Estimates for ideal, clean interfaces

Formula & Method & Remark & Result \\
\hline
P6/mmm LaCu2(10-11) on P63/mmc Ho(10-10) & ML-estimated r²SCAN+rVV10 & - & separation work 2.36 J/m² \\
P63/mmc Zr(0001) on Fm-3m AcH2(111) & ML-estimated r²SCAN+rVV10 & - & separation work 2.06 J/m² \\
P6/mmm ScB2(10-11) on P63/m Nb3Se4(10-10) & ML-estimated r²SCAN+rVV10 & - & separation work 1.68 J/m² \\
cubic Nb3Al2C(100) deposited on hexagonal TiB2(10-12) & ML-estimated r²SCAN+rVV10 & - & separation work 4.05 J/m² \\
orthorhombic In4Se3(010) deposited on tetragonal SnF4(001) & ML-estimated r²SCAN+rVV10 & - & separation work 0.25 J/m² \\
hexagonal Zr5Si3(0001) deposited on cubic Pd3Sn(100) & ML-estimated r²SCAN+rVV10 & - & separation work 4.4 J/m² \\
trigonal PtSe2(0001) deposited on orthorhombic RuSb2(110) & ML-estimated r²SCAN+rVV10 & this method failed a lab check: work of separation & separation work 0.43 J/m² \\
Tl(0001)/Ti-ended Ti2GaC(0001) (211 MAX structure) & ML-estimated r²SCAN+rVV10 & this method has passed no lab check, and failed one on pairs that react & ideal work of separation (W_sep) 2.4 J/m² \\